1. Co5Ni4Ag2W5 (Pm-3m, No. 221): ML-r²SCAN interband ε2 (1.5 eV) 40.3
2. YBe13 (Fm-3c, No. 226): ML-r²SCAN interband ε2 (1.5 eV) 14.6
3. ZrAuNi (P-6m2): ML-r²SCAN interband ε2 (1.5 eV) 22.9
4. Sr3Al6Fe8Rh8 (P-31m, No. 162): ML-r²SCAN interband ε2 (1.5 eV) 23.9
5. Ta2GeC (R3m): ML-r²SCAN interband ε2 (1.5 eV) 27.8
6. TlCrIrO6 (P312, No. 149): ML-r²SCAN interband ε2 (1.5 eV) 7.9
7. Zr2Pt4RuAl (P-3m1): ML-r²SCAN interband ε2 (1.5 eV) 21.1
8. Sc2CrW5B2 (P4/mbm, No. 127): ML-r²SCAN interband ε2 (1.5 eV) 31.6
9. Sc2UB6 (P6/mmm, No. 191): ML-r²SCAN interband ε2 (1.5 eV) 18.7
10. Y3Rh2Ge (Cmcm, No. 63): ML-r²SCAN interband ε2 (1.5 eV) 24.2
11. CaAs2Ir (P21/m, No. 11): ML-r²SCAN interband ε2 (1.5 eV) 12.6
12. SrAgSn (Imm2, No. 44): ML-r²SCAN interband ε2 (1.5 eV) 13.3
13. Zr3Ir7Si4 (C2/m, No. 12): ML-r²SCAN interband ε2 (1.5 eV) 23.7
14. Ag8Ga2Al3 (C2/m, No. 12): ML-r²SCAN interband ε2 (1.5 eV) 29.3
15. Tb8AlS4 (I4/m, No. 87): ML-r²SCAN+rVV10 interband ε2 (1.5 eV) 15.8
16. GdPdGe (P-62m, No. 189): ML-r²SCAN interband ε2 (1.5 eV) 18.6